{"compound": "Ti2TlSn4BO14", "space_group": "C2/m", "method": "ML-r2SCAN+rVV10", "effective hole mass [mₑ]": 3.11}
{"compound": "BeAg₂GeTe₄", "space_group": "I4̄", "method": "ML-r2SCAN+rVV10", "effective hole mass [mₑ]": 0.40}
{"compound": "InNdBaO₄", "space_group": "P2₁/c", "method": "ML-r2SCAN+rVV10, averaged at 300 K", "direction-averaged hole mass [mₑ]": 1.60}
{"compound": "InAgCaSe₃", "space_group": "P2/c", "method": "ML-r2SCAN+rVV10", "effective hole mass [mₑ]": 0.70}
{"compound": "K3Mg2Ta2GeO10", "space_group": "P-1", "method": "ML-r2SCAN", "effective hole mass [mₑ]": 6.1}
{"compound": "Be₂NaAsH₂", "space_group": "P2₁/m", "method": "ML-r2SCAN", "effective hole mass [mₑ]": 1.01}
{"compound": "CuAgCaF₆", "space_group": "P3̄1c", "method": "ML-r2SCAN", "effective hole mass [mₑ]": 3.5}
{"compound": "NbSn₁₆Ca₇O₃₂", "space_group": "Cm", "method": "ML-r2SCAN", "effective hole mass [mₑ]": 15.8}
{"compound": "BiGeSe₄", "space_group": "P3", "method": "ML-r2SCAN+rVV10", "effective hole mass [mₑ]": 1.58}
{"compound": "C₃H₇NS₅", "space_group": "P2₁/c", "method": "ML-r2SCAN+rVV10", "effective hole mass [mₑ]": 5.0}
{"compound": "NiZr₄Ra₂GeO₁₆", "space_group": "P3̄", "method": "ML-r2SCAN+U", "effective hole mass [mₑ]": 5.2}
{"compound": "C₄H₁₂ZnN₂O₆", "space_group": "C2/c", "method": "ML-r2SCAN+rVV10", "effective hole mass [mₑ]": 8.0}
{"compound": "Ag₂In₄SbAsSe₄", "space_group": "P2₁2₁2", "method": "ML-r2SCAN+rVV10", "effective hole mass [mₑ]": 0.68}
{"compound": "AgK₂AsBr₆", "space_group": "R3", "method": "ML-r2SCAN+rVV10", "effective hole mass [mₑ]": 0.54}
{"compound": "TlGe₃Te₈As₂P", "space_group": "R3̄m", "method": "ML-r2SCAN", "effective hole mass [mₑ]": 0.247}
{"compound": "MoAs2O7", "space_group": "P21/c", "method": "ML-r2SCAN", "effective hole mass [mₑ]": 6.0}
{"compound": "PdZn₄O₆", "space_group": "R3̄c", "method": "ML-r2SCAN", "effective hole mass [mₑ]": 2.29}
{"compound": "BiYSe₃", "space_group": "R3̄c", "method": "ML-r2SCAN", "effective hole mass [mₑ]": 0.69}
{"compound": "PuNaCl₆", "space_group": "P3̄1m", "method": "ML-r2SCAN+rVV10", "effective hole mass [mₑ]": 6.5}
{"compound": "BiCa₂Ba₂SbS", "space_group": "I4mm", "method": "ML-r2SCAN+rVV10", "effective hole mass [mₑ]": 0.41}
{"compound": "HfSnF₆", "space_group": "R3̄m", "method": "ML-r2SCAN+U", "effective hole mass [mₑ]": 1.57}
{"compound": "BiN₉", "space_group": "P1̄", "method": "ML-r2SCAN+rVV10", "effective hole mass [mₑ]": 1.57}
{"compound": "Tl2SrTe2", "space_group": "R-3m", "method": "ML-HSE06 with spin-orbit coupling where it matters, averaged at 300 K, over all directions", "average effective mass of holes with the HSE06 hybrid functional [mₑ]": 0.250}
{"compound": "YLaNa₂S₄", "space_group": "P2/m", "method": "ML-r2SCAN+rVV10", "effective hole mass [mₑ]": 1.34}
{"compound": "NOAsF₆", "space_group": "P1", "method": "ML-r2SCAN+rVV10", "effective hole mass [mₑ]": 22.2}
{"compound": "MoU₂O₈", "space_group": "P1", "method": "ML-r2SCAN", "effective hole mass [mₑ]": 16.1}
{"compound": "CoGeO₃", "space_group": "R3̄", "method": "ML-r2SCAN+U", "effective hole mass [mₑ]": 9.2}
{"compound": "ZrHg₃Se₂Cl₆", "space_group": "P2₁/c", "method": "ML-r2SCAN+rVV10", "effective hole mass [mₑ]": 2.95}
{"compound": "TaScO₄", "space_group": "Pnc2", "method": "ML-r2SCAN", "effective hole mass [mₑ]": 3.6}
{"compound": "Li8Nb2S9", "space_group": "P-1", "method": "ML-r2SCAN", "effective hole mass [mₑ]": 2.06}
{"compound": "MnMg₃Se₄", "space_group": "Fmm2", "method": "ML-r2SCAN+rVV10", "effective hole mass [mₑ]": 2.02}
{"compound": "C₇H₆CuN₅", "space_group": "P2₁", "method": "ML-r2SCAN+rVV10", "effective hole mass [mₑ]": 8.9}